Approximate values: calculated results with some random noise added.

For the cubic HoHg(110)/cubic ZnS(110) contact (remark: this method failed a lab check: a barrier's change between two metals on one substrate; 4f levels left out), approximate r2SCAN+rVV10 with HSE06 band edges gives the Schottky barrier to the conduction band as about 0.81 eV.
The approximate dielectric-dependent hybrid + SOC prediction for the VBO (PbTiO3 − LaScO3) of the PbTiO3/LaScO3 heterojunction grown on GdScO3(001) is about 1.1 eV.
Next is interstitial Sb (Sb_i) diffusion in wurtzite gallium nitride (3+ charge state) (remark: In r2SCAN another form that isn't compact lies up to 0.1 eV below the one that the barrier counts from), where approximate HSE06 puts the migration energy barrier Em parallel to the (0 0 1) plane at about 1.30 eV.
Turning to a defect pair of a N dopant on an O site and a Mo dopant on an In site (N_O–Mo_In) in bixbyite indium(III) oxide (remark: the host may rearrange around Mo_In–N_O(+7); Mo_In–N_O(+7) may not be converged), the approximate r2SCAN metastable transition level (+6/+7) above Ev amounts to -0.73 eV.
The approximate r2SCAN+rVV10 with HSE06 band edges functional places the VBO (HfS2 − MgI2) for 1L-MgI2/1L-HfS2 (remark: this method failed a lab check: barrier for holes) at about -0.39 eV.
Within approximate r2SCAN, the metastable triple acceptor level (-3/-2) above Ev for a defect pair of the O self-interstitial and an As dopant on a Si site (O_i–As_Si) in alpha-quartz silica (P3_221, trigonal) (remark: the host may rearrange around As_Si–O_i(-3); As_Si–O_i(-3) may not be converged) comes to about 5.34 eV.
For the β-Ga2O3/β-Al0.75In0.5Ga0.75O3 heterojunction grown on β-Al0.75In0.5Ga0.75O3(010) (remark: this method failed a lab check: barrier for holes), we find the approximate dielectric-dependent hybrid + SOC VBO (β-Ga2O3 − β-Al0.75In0.5Ga0.75O3) to be about -0.17 eV.
Next is F on O's site next to N on O's site in HfZrO4 (Pc, an ordered alloy), where approximate PBE0 puts the complex binding energy (positive = bound) for (F_O–N_O)^-1 from F_O^0 + N_O^-1 at about 0.23 eV.
